crystal	space group	case	functional	result
V<sub>3</sub>Fe<sub>3</sub>Te<sub>2</sub>Se	#164	-	ML-r2SCAN+rVV10	volume per atom 17.7 Å^3/atom
scandium cerium oxide (Sc<sub>3</sub>Ce<sub>2</sub>O<sub>4</sub>)	#12	neutral O vacancy defect (Vac<sub>O</sub>)	ML-r2SCAN meta-GGA	M<sub>tot</sub>(with vacancy) − M<sub>tot</sub>(pristine) 0.014 μB